# Neural-network predictions for possibly hypothetical materials

Compound, Space group, System, Functional, Remark, Result
Be2GeSiP4, I-4, "Al on Ge's site, in the growth that favours it most", ML-r²SCAN with HSE06 band edges, further charges may be stable, formation energy with Fermi level in mid gap 0.3 eV
Cd(0001) in contact with HfO₂(210) (polar orthorhombic hafnia type), -, -, ML-r²SCAN+rVV10 with HSE06 band edges, -, electron barrier 2.3 eV
S11H12F2N4O3, P21, -, ML-r²SCAN+rVV10, -, hole mass 8 m_e
C6H13NO4, P2/c, -, ML-r²SCAN+rVV10, -, mean electron effective mass 5 m_e
ordered In₀.₇₅Al₀.₂₅Sb, No. 121, hydrogen interstitial (Hᵢ), "an ML model of the study of a defect (r²SCAN+rVV10, against HSE06's band edges)", further charges may be stable, "defect's formation energy in mid-gap, under the growth that favours it 1.9 eV"
Sc₂Cd₂O₅(1 1 3) slab, No. 67, -, ML-RPBE, -, adsorption energy of N by RPBE 2.3 eV
In0.5Ga0.5P/GaAs0.875Sb0.125 on Al0.5Ga0.5As(001), -, -, ML-HSE06 + spin-orbit coupling, this method failed a lab check, electron barrier from the first layer into the second -0.2 eV
Cu₂NaIn₂Cl₆, No. 12, -, ML-HSE06, -, estimated band gap 0.0 eV